Estimated by a model fitted to DFT

tetragonal ThCl4(101) with a cubic Co(100) overlayer by ML-estimated r²SCAN+rVV10 (remark: this method failed a lab check: work of separation) → work per unit area to separate the interface into two free surfaces 0.81 J/m^2
orthorhombic Ir2Si(010) with a tetragonal Pd4Se(100) overlayer by ML-estimated r²SCAN+rVV10 → work per unit area to separate the interface into two free surfaces 3.76 J/m^2
tetragonal Nd2O2Te(103) with a rhombohedral RbIO3(11-20) overlayer by ML-estimated r²SCAN+rVV10 → work per unit area to separate the interface into two free surfaces 0.87 J/m^2
I4/mcm CuAl2(101) on I41/amd YSi2(101) by ML-estimated r²SCAN+rVV10 → work per unit area to separate the interface into two free surfaces 1.95 J/m^2
tetragonal Ni3P(110) with a cubic HoTl(110) overlayer by ML-estimated r²SCAN+rVV10 → work per unit area to separate the interface into two free surfaces 2.7 J/m^2
Fm-3m PbSe(100) on I-42d CuPN2(101) by ML-estimated r²SCAN+rVV10 → work per unit area to separate the interface into two free surfaces 1.5 J/m^2
Pm-3m ScPt(111) on Fd-3m Ti2C(111) by ML-estimated r²SCAN+rVV10 → work per unit area to separate the interface into two free surfaces 3.8 J/m^2
cubic BAs(110) with a cubic ZrC(100) overlayer by ML-estimated r²SCAN+rVV10 (remark: this method failed a lab check: work of separation) → work per unit area to separate the interface into two free surfaces 2.13 J/m^2
tetragonal Y2BiO2(101) with a hexagonal Ru7B3(10-10) overlayer by ML-estimated r²SCAN+rVV10 → work per unit area to separate the interface into two free surfaces 2.17 J/m^2
orthorhombic NiSi(011) with a tetragonal Mo5Si3(110) overlayer by ML-estimated r²SCAN+rVV10 → work per unit area to separate the interface into two free surfaces 3.56 J/m^2
orthorhombic Y4C5(100) with an orthorhombic RuB2(001) overlayer by ML-estimated r²SCAN+rVV10 → work per unit area to separate the interface into two free surfaces 2.21 J/m^2
hexagonal NbB2(0001) with a cubic VIr3(100) overlayer by ML-estimated r²SCAN+rVV10 → work per unit area to separate the interface into two free surfaces 6.7 J/m^2
monoclinic TaAs2(10-1) with a tetragonal Sn(101) overlayer by ML-estimated r²SCAN+rVV10 → work per unit area to separate the interface into two free surfaces 1.12 J/m^2
cubic MnS(100) with a rhombohedral LiPb(01-12) overlayer by ML-estimated r²SCAN+rVV10 (remark: this method failed a lab check: work of separation) → work per unit area to separate the interface into two free surfaces 0.77 J/m^2
hexagonal Hf(10-11) with a hexagonal Zr5Al3C(10-10) overlayer by ML-estimated r²SCAN+rVV10 → work per unit area to separate the interface into two free surfaces 3.38 J/m^2
Li(110) on B-ended MgB2(10−14) (aluminium diboride structure) by ML-estimated r²SCAN+rVV10 (remark: this method has passed no lab check, and failed one on pairs that react) → reversible work per unit area to separate the interface into two free surfaces 1.96 J/m^2
orthorhombic ScSi(001) with a tetragonal Hf3Si2(111) overlayer by ML-estimated r²SCAN+rVV10 → work per unit area to separate the interface into two free surfaces 2.86 J/m^2
cubic Mo(110) with a tetragonal ZrH2(101) overlayer by ML-estimated r²SCAN+rVV10 → work per unit area to separate the interface into two free surfaces 3.52 J/m^2
cubic CuI(110) with a cubic La2Hf2O7(110) overlayer by ML-estimated r²SCAN+rVV10 → work per unit area to separate the interface into two free surfaces 0.36 J/m^2
orthorhombic PdSe2(001) with a cubic TiN(100) overlayer by ML-estimated r²SCAN+rVV10 (remark: this method failed a lab check: work of separation) → work per unit area to separate the interface into two free surfaces 1.27 J/m^2
rhombohedral La4Ti3O12(0001) with a hexagonal WS2(0001) overlayer by ML-estimated r²SCAN+rVV10 → work per unit area to separate the interface into two free surfaces 0.5 J/m^2
film of Ti(0001) on Li-terminated LiAlO2(101) (γ-LiAlO2 structure) by ML-estimated r²SCAN+rVV10 (remark: this method failed a lab check: a work of adhesion's change between two substrates) → reversible work per unit area to separate the interface into two free surfaces 1.35 J/m^2
hexagonal Zr(0001) with a tetragonal Zr3Te(101) overlayer by ML-estimated r²SCAN+rVV10 → work per unit area to separate the interface into two free surfaces 2.96 J/m^2
orthorhombic AuSn4(010) with a cubic VN(100) overlayer by ML-estimated r²SCAN+rVV10 → work per unit area to separate the interface into two free surfaces 0.78 J/m^2